# A fitted model's guesses for possibly hypothetical materials

Compound  Symmetry  Case  Method  Remark  Result
Mg2YSbO6  P21/c  Mg vacancy, in the growth that favours it most  ML-r2SCAN with HSE06 band edges  further charges may be stable  formation energy with Fermi level in mid gap 1.5 eV
BeZnTe$_2$  P3m1  tellurium-on-beryllium antisite (TeBe), at the defect's most favorable μ limit  ML-r2SCAN+rVV10 with HSE06 band edges  further charges may be stable  formation energy with Fermi level in mid gap 2.0 eV
MgTaO$_4$·H$_2$O  P-1  interstitial hydrogen (H$_{\mathrm{i}}$), at the defect's most favorable μ limit  ML-r2SCAN with HSE06 band edges  further charges may be stable  formation energy with Fermi level in mid gap 0.6 eV
DyTaO4  P2/c  Sc on Ta's site  an ML model of the study of a defect (r2SCAN, against HSE06's band edges, with one trapped carrier's self-interaction removed)  further charges may be stable  defect's formation energy in mid-gap, under the growth that favours it 0.1 eV